Machine-learning estimates, not calculations

Task: estimate the ML-HSE06 result for the Fe_Ge-Mg_Ge pair in rutile GeO2 (P42/mnm).
Answer: stabilization energy of the pair in Fe_Ge(0) + Mg_Ge(-1) → Fe_Ge–Mg_Ge(-1) 0.96 eV

Q: What does surrogate HSE06 give for the C_Ga substitutional defect in the first coordination shell of Cl on the N sublattice in hexagonal GaN?
A: The pair binding energy for a Fermi level at the conduction band's bottom is 2.25 eV.

Q: What does ML-HSE06 give for Ga substituting for O directly beside a single Sc atom replacing Zn in wurtzite ZnO (P63mc)?
A: The binding energy (positive if they attract) (Fermi level at the valence band's top) is -1.25 eV.

Q: What does estimated HSE06 give for As on Si's site next to interstitial Be in silicon?
A: The binding energy in the neutral charge state is 0.29 eV.

Q: What does ML-estimated HSE06 give for Al on In's site next to a vacancy of O in InGaZnO4 (P2/m) (an ordered alloy)?
A: The energy lowering upon pairing, Al_In(0) + v_O(+2) → Al_In–v_O(+2) is 0.29 eV.

Task: estimate the estimated HSE06 result for one Lu atom in place of a host Hf atom in the first coordination shell of the Mn_i defect in monoclinic HfO2.
Answer: binding energy of the pair in charge state -2 -0.04 eV

Q: What does surrogate HSE06 give for the nearest-neighbour pair of a single Ta atom replacing Al and substitutional O on the N site in w-AlN?
A: The binding energy for O_N(-1) + Ta_Al(-1) → O_N–Ta_Al(-2) is 1.78 eV.

Task: estimate the ML-predicted HSE06 result for one Li atom in an interstitial position next to Ca on the In sublattice in bixbyite In2O3.
Answer: complex binding energy, Ca_In(-1) + Li_i(+1) → Ca_In–Li_i(0) 0.56 eV

Task: estimate the ML-estimated HSE06 result for the Nb_Sn-Cl_i pair in α-SnO (P4/nmm).
Answer: energy released by the reaction Nb_Sn(+1) + Cl_i(+1) → Nb_Sn–Cl_i(+2) 0.17 eV

Task: estimate the estimated HSE06 result for lutetium replacing an aluminum atom next to tungsten on the aluminum site in rhombohedral LaAlO3.
Answer: complex binding energy with E_F at mid-gap 0.09 eV

Task: estimate the surrogate HSE06 result for a hydrogen interstitial next to an extra, interstitial hydrogen atom in bixbyite Y2O3.
Answer: binding energy (positive if they attract) (H_i(-1) + H_i(+1) → H_i–H_i(0)) 0.89 eV

Q: What does ML-predicted HSE06 give for Ga on the W sublattice and Ti on the W sublattice on neighbouring sites in 2H-WSe2?
A: The fixed-charge binding energy for Ga_W(-1) + Ti_W(0) → Ga_W–Ti_W(-1) is 0.3 eV.

Task: estimate the ML-estimated HSE06 result for P replacing a Sb atom paired with an extra, interstitial F atom in zinc-blende GaSb.
Answer: binding energy (positive if they attract) (P_Sb(0) + F_i(-1) → P_Sb–F_i(-1)) 0.2 eV

Task: estimate the ML-predicted HSE06 result for the F_O substitutional defect next to one Nb atom in place of a host Si atom in Si2N2O (Cmc21).
Answer: reaction energy gain for F_O(+1) + Nb_Si(-1) → F_O–Nb_Si(0) 2.15 eV

Q: What does ML-HSE06 give for the first-neighbour pair formed by the C-on-Si substitution and one Ge atom in place of a host Zr atom in zircon, ZrSiO4?
A: The binding energy of the neutral pair is 0.35 eV.

Q: What does surrogate HSE06 give for Be at an interstitial site as a nearest neighbour of Zn occupying one B site in cubic BAs (F-43m)?
A: The fixed-charge binding energy (q = -1) is 0.1 eV.